Machine-learning estimates, not calculations

formula	method	remark	interfacial work of separation [J/m²]
Ta₂GaC(0001) on TiIr₃(110)	estimated r2SCAN+rVV10	-	6.4
Pt₅Se₄(001) on MgPd(100)	estimated r2SCAN+rVV10	-	2.1
B-ended MgB₂(0001) with a Ce(001) overlayer	estimated r2SCAN+rVV10	this method has passed no lab check, and failed one on pairs that react	5.1
SbI₃(0001) on CaF₂(111)	estimated r2SCAN+rVV10	-	0.2
Pm-3m Ti3AlC(100) on Fm-3m CsF(110)	estimated r2SCAN+rVV10	this method failed a lab check: work of separation	0.9
Be₂C(111) on AgGaSe₂(103)	estimated r2SCAN+rVV10	-	0.6
PtSb(10-10) on YGa₂(10-11)	estimated r2SCAN+rVV10	-	1.6
HfO₂(011) [Pbca] on NaMgF₃(010)	estimated r2SCAN+rVV10	-	1.3
Pmn21 Cu2MgSiSe4(010) on P-1 Bi4O7(010)	estimated r2SCAN+rVV10	-	0.3
P63/mmc TaS2(0001) on P4/mbm YB4(110)	estimated r2SCAN+rVV10	-	1.9
α-W(111) on Ta₂N(0001)	estimated r2SCAN+rVV10	-	5.4
HoMg(100) on Sr₃SnO(110)	estimated r2SCAN+rVV10	-	1